Learned estimates of DFT results for known or invented materials

amorphous Al72Fe28 oxide
functional: ML-r2SCAN+rVV10
remark: a learned potential made the glass
energy of formation: -2.94 eV atom⁻¹

a-Hf0.91Nb0.09Ox
functional: ML-r2SCAN+rVV10
remark: a learned potential made the glass
energy of formation: -3.65 eV atom⁻¹

amorphous Bi52Al42Zr6 oxynitride with 56% N
functional: ML-r2SCAN+rVV10
remark: a learned potential made the glass
energy of formation: -1.40 eV atom⁻¹

amorphous Br97Si3 oxide
functional: ML-r2SCAN+rVV10
remark: a learned potential made the glass
energy of formation: -0.65 eV atom⁻¹

a-Si0.59B0.41Ox
functional: ML-r2SCAN+rVV10
remark: a learned potential made the glass
energy of formation: -2.80 eV atom⁻¹

amorphous Ge18Ga66Se16
functional: ML-r2SCAN+rVV10
remark: a learned potential made the glass
energy of formation: -0.02 eV atom⁻¹

a-Ge0.62Y0.19Mg0.19Ox
functional: ML-r2SCAN+rVV10
remark: a learned potential made the glass
energy of formation: -2.33 eV atom⁻¹

Fe0.78B0.17Ni0.05 metallic glass
functional: ML-r2SCAN meta-GGA
remark: a learned potential made the glass
energy of formation: 0.05 eV atom⁻¹

a-Mo0.51B0.4Bi0.09
functional: ML-r2SCAN meta-GGA
remark: a learned potential made the glass
energy of formation: 0.04 eV atom⁻¹

a-SiCNH (atomic ratio Si:C:N:H = 21:65:3:11, density 2.744 g/cm³)
functional: ML-r2SCAN+rVV10
remark: a learned potential made the glass
energy of formation: 0.36 eV atom⁻¹

a-Al0.68Si0.19Hf0.13Ox
functional: ML-r2SCAN+rVV10
remark: a learned potential made the glass
energy of formation: -3.23 eV atom⁻¹

a-Nb0.8Si0.2Ox
functional: ML-r2SCAN+rVV10
remark: a learned potential made the glass
energy of formation: -2.85 eV atom⁻¹

a-Se0.36Si0.3Te0.22Sb0.12
functional: ML-r2SCAN+rVV10
remark: a learned potential made the glass
energy of formation: -0.19 eV atom⁻¹

a-Te0.43Ga0.26Si0.23In0.08
functional: ML-r2SCAN+rVV10
remark: a learned potential made the glass
energy of formation: -0.11 eV atom⁻¹

amorphous Ti52Zn48 oxide
functional: ML-r2SCAN+rVV10
remark: a learned potential made the glass
energy of formation: -2.65 eV atom⁻¹

a-Si0.64Y0.18Hf0.18Ox
functional: ML-r2SCAN+rVV10
remark: a learned potential made the glass
energy of formation: -3.25 eV atom⁻¹